A machine-learned model estimated all of the following values to approximate the stated functional; they are not calculations or measurements. Some random noise has been added.

Note on one Ni atom in place of a host Mo atom next to the vanadium adatom in ML MoS2: neutral-pair binding energy with ML-predicted HSE06 hybrid DFT is 5.00 eV.
For the pair binding energy (neutral defects, energy released on pairing) of vanadium on Hf's site next to interstitial Cl in HfSiO4 (I41/amd), ML-predicted HSE06 hybrid DFT yields 5.69 eV.
Modelling B at an interstitial site at the Ge(100) face beneath a layer of HfSi2 (C49) (remark: an idealized interface) with ML-predicted r2SCAN meta-GGA, one finds that the minimum segregation energy (interface minus semiconductor interior, at the most favourable site) is -4.4 eV.
The short answer is that the ML-predicted r2SCAN meta-GGA relaxed adhesion energy (work per area to split the interface, minimized over which surface keeps the impurity) for the TiAl(101)/Ti-terminated Ti5Si3(0001) (Mn5Si3 type) interface with an amount of F equivalent to 0.64 ML (remark: not checked against measurements) is 0.8 J/m2.
For an extra Mo atom between lattice sites at the interface that Si(100) forms with Hf3Si2 (remark: an idealized interface), the segregation energy (negative when the best interface site is more stable than a site inside the semiconductor) at the ML-predicted r2SCAN meta-GGA level of theory is -2.8 eV.
Q: What is the ML-predicted r2SCAN meta-GGA interfacial dopant segregation energy for one Be atom in place of a host Si atom where ZrAg meets Si(100) (remark: an idealized interface)? A: about -2.0 eV.
The relaxed work of separation (cost per unit area of detaching the film, with the impurity on the more favourable face) that ML-predicted r2SCAN meta-GGA assigns to Ga(010) in contact with ZrO2(110) (polar orthorhombic hafnia structure) across an interface containing F at 1.08 monolayer coverage (remark: not checked against measurements) is 1.9 J/m2.
